# ML estimates for possibly hypothetical materials

Calculations on Sc₃CoGe₃ (space group C2/m) with ML-DFT (r2SCAN) yield a highest plasma frequency of 2.03 eV.